MgSc6P2 (#33) was studied in ML-r²SCAN, where its intraband plasma frequency equals 1.3 eV. the β-Al1.25In0.5Ga0.25O3/β-(AlxGa1−x)2O3 (x = 0.625) heterojunction, pseudomorphic on β-AlIn0.5Ga0.5O3(001) was studied in an ML model of a dielectric-dependent hybrid with spin–orbit coupling (remark: this method failed a lab check), where its band offset CBM(β-Al1.25Ga0.75O3) − CBM(β-Al1.25In0.5Ga0.25O3) equals 0.6 eV. Within ML-r2SCAN+rVV10, Zn(0001) on ZnWO4(010) (wolframite structure) (remark: this method failed a lab check) is found to have a work of separation of 0.5 J m-2. Within ML-r2SCAN+rVV10 with HSE06 band edges, the Au(111)/rutile-type GeO2(101) interface is found to have a barrier height ΦBn of 0.6 eV. Within ML-r2SCAN+rVV10, a-GeSbTe (atomic ratio Ge:Sb:Te = 79:4:17) (remark: a learned potential made the glass) is found to have a density ρ of 5.4 g/cc. cubic CdTe(110) with an orthorhombic Ni2Ge(101) overlayer was studied in ML-r2SCAN+rVV10 with HSE06 band edges (remark: this method failed a lab check), where its barrier height ΦBn equals 0.2 eV. Within ML-r²SCAN, Co4FeB3 (#140) is found to have an electrical resistivity at 300 K of 30 μΩ-cm. Within ML-r²SCAN, the (10-12) face of ScSe3 (#162) is found to have a surface energy σ of 0.1 J m-2. Within ML-r²SCAN, the (011) face of Zn3TlAl2ZrKS9 (#4) is found to have an ionization energy of 5.5 eV. Interstitial H in Sr3CdGeO6 (Pnma) was studied in ML-DD-RSH-CAM (remark: further charges may be stable), where its (+1/0) CTL above the VBM equals 4.8 eV. a-NbGeAs (atomic ratio Nb:Ge:As = 46:33:21) was studied in ML-r2SCAN with HSE06's shift (remark: a learned potential made the glass; this method failed a lab check), where its predicted Tauc gap equals 2.3 eV. Within ML-r2SCAN+rVV10, the Pt(111)/B2O3(01−11) interface (remark: this method failed a lab check) is found to have a work of separation of 0.4 J m-2. Fe4As3O12 (#96) was studied in ML-HSE, where its predicted bandgap equals 1.8 eV. Within ML-r2SCAN+rVV10, the neutral v_Te defect in Al2MnTe4 (#82) (Te-rich conditions) is found to have a defect formation energy of 3.0 eV. Pd8SiTe2 (#115) was studied in ML-r²SCAN, where its intraband plasma frequency equals 3.6 eV. V4TaAl4 (#87) was studied in ML-r²SCAN, where its shear elastic modulus equals 75 GPa. rhombohedral KLaTe2(10-11)/orthorhombic LaLuO3(100) was studied in ML-r2SCAN+rVV10 (remark: this method failed a lab check), where its work of separation equals 0.8 J m-2. the Si0.0625Ge0.84375Sn0.09375/Al0.3125Ga0.6875As0.875P0.125 heterojunction, pseudomorphic on Si0.5Ge0.5(001) was studied in ML-HSE06 with spin–orbit coupling (remark: this method failed a lab check), where its band offset CBM(Al0.3125Ga0.6875As0.875P0.125) − CBM(Si0.0625Ge0.84375Sn0.09375) equals 0.2 eV. Within ML-HSE, Mg10Bi2Te7 (#36) is found to have a predicted bandgap of 2.1 eV. The (10-10) face of O4Fe3Al16 (#146) was studied in ML-RPBE, where its ΔE_Cl (RPBE) equals -1.6 eV. Ta9Ti5Si2C3 (Ibca) was studied in ML-r²SCAN, where its bulk modulus equals 204 GPa. Within ML-HSE, the (110) face of lithium cadmium vanadate (#63) (from the bulk band edges) is found to have an ionization energy of 7.6 eV. Within ML-r²SCAN, a neutral N vacancy in Ca6Si5N2 (Pmmn) (N-rich) is found to have a defect formation energy of 2.8 eV. Within ML-r2SCAN+rVV10 with HSE06 band edges, the Ag(001)/CaZrO3(001) interface is found to have a barrier height ΦBn of 2.0 eV.